Machine-learning estimates, not calculations

## cubic InAs(100) grown on cubic TiPtSn(100)
surrogate r²SCAN+rVV10 results
separation work: 2.38 J m-2

## cubic LaPd3(111) grown on cubic ZnSe(110)
surrogate r²SCAN+rVV10 results
remark: this method failed a lab check: work of separation
separation work: 1.12 J m-2

## tetragonal Mo2B(001) grown on CsCl-type YbIn(110)
surrogate r²SCAN+rVV10 results
separation work: 3.07 J m-2

## Fd-3m CoCr2O4(110) on F-43m GaAs(110)
surrogate r²SCAN+rVV10 results
separation work: 1.35 J m-2

## Pm-3m TbMg(110) on Cmcm ScSi(010)
surrogate r²SCAN+rVV10 results
separation work: 1.88 J m-2

## monoclinic Nb2Se3(10-1) grown on tetragonal V3B2(201)
surrogate r²SCAN+rVV10 results
separation work: 1.85 J m-2

## Cu(111)/Mo-ended Mo2B(001) stack
surrogate r²SCAN+rVV10 results
remark: this method has passed no lab check, and failed one on pairs that react
ideal work of separation (W_sep): 4.02 J m-2

## cubic Ir(111) grown on orthorhombic Pt3Ge2(100)
surrogate r²SCAN+rVV10 results
separation work: 3.52 J m-2

## orthorhombic ScSi(010) grown on orthorhombic Ba2ZnBi2(011)
surrogate r²SCAN+rVV10 results
remark: this method failed a lab check: work of separation
separation work: 1.03 J m-2

## CuZn(110) on B-ended YB2(0001) (aluminium diboride structure)
surrogate r²SCAN+rVV10 results
remark: this method has passed no lab check, and failed one on pairs that react
ideal work of separation (W_sep): 3.99 J m-2

## Pt(111) on Ga2O3(0001) (corundum structure)
surrogate r²SCAN+rVV10 results
remark: this method failed a lab check: a work of adhesion's change between two substrates
ideal work of separation (W_sep): 1.23 J m-2

## orthorhombic PdSi(011) grown on orthorhombic PtGe(011)
surrogate r²SCAN+rVV10 results
separation work: 2.72 J m-2

## B2 VTc(110) grown on cubic ScNiBi(110)
surrogate r²SCAN+rVV10 results
remark: this method failed a lab check: work of separation
separation work: 3.6 J m-2

## cubic Ta3Al2C(100) grown on AuCu3-type TmIn3(100)
surrogate r²SCAN+rVV10 results
separation work: 2.93 J m-2

## α-Ti3AlC2(0001) grown on cubic SrPd2(111)
surrogate r²SCAN+rVV10 results
separation work: 2.79 J m-2

## cubic ZrRu(100) grown on cubic Ca(111)
surrogate r²SCAN+rVV10 results
separation work: 2.94 J m-2

## Pna21 MgGeN2(010) on P-4m2 AlGaAs2(100) [zincblende (110)]
surrogate r²SCAN+rVV10 results
separation work: 1.2 J m-2

## cubic BaZrO3(110) grown on tetragonal CuInSe2(101)
surrogate r²SCAN+rVV10 results
separation work: 0.74 J m-2

## rock-salt ErAs(100) grown on orthorhombic Ta5B6(111)
surrogate r²SCAN+rVV10 results
separation work: 2.31 J m-2

## hexagonal VB2(10-11) grown on hexagonal WC(10-10)
surrogate r²SCAN+rVV10 results
separation work: 3.8 J m-2

## Sr(111)/AlF3(11−20) stack
surrogate r²SCAN+rVV10 results
remark: this method failed a lab check: a work of adhesion's change between two substrates
ideal work of separation (W_sep): 0.64 J m-2

## marcasite-type NiSb2(010) grown on tetragonal Zr3GeO8(101)
surrogate r²SCAN+rVV10 results
remark: this method failed a lab check: work of separation
separation work: 0.72 J m-2

## Cmcm Y3Ge4(001) on Cmcm Fe3Al2Si4(001)
surrogate r²SCAN+rVV10 results
separation work: 2.65 J m-2

## hexagonal BeO(11-20) grown on anti-Ruddlesden-Popper Ca4P2O(001)
surrogate r²SCAN+rVV10 results
separation work: 0.69 J m-2

## Pt(001) on Mo5Si3(101) (W5Si3 structure)
surrogate r²SCAN+rVV10 results
remark: this method has passed no lab check, and failed one on pairs that react
ideal work of separation (W_sep): 4.65 J m-2

## fcc Cu(100) grown on tetragonal BaAu2O4(112)
surrogate r²SCAN+rVV10 results
remark: this method failed a lab check: work of separation
separation work: 2.81 J m-2

## cuprite Cu2O(110) grown on chalcopyrite ZnSnSb2(100)
surrogate r²SCAN+rVV10 results
separation work: 0.92 J m-2

## cubic LaPt2(110) grown on cubic Ca(110)
surrogate r²SCAN+rVV10 results
separation work: 2.33 J m-2

## cubic RuAl(110) grown on monoclinic Ba2Bi2O5(011)
surrogate r²SCAN+rVV10 results
remark: this method failed a lab check: work of separation
separation work: 1.4 J m-2

## Zr(0001)/graphite-type C(0001) stack
surrogate r²SCAN+rVV10 results
remark: this method failed its lab check
ideal work of separation (W_sep): 1.19 J m-2

## monoclinic TaAs2(20-1) grown on cubic Li2Te(110)
surrogate r²SCAN+rVV10 results
remark: this method failed a lab check: work of separation
separation work: 0.56 J m-2

## Fm-3m ErSb(100) on I41/amd HfSiO4(101)
surrogate r²SCAN+rVV10 results
remark: this method failed a lab check: work of separation
separation work: 1.04 J m-2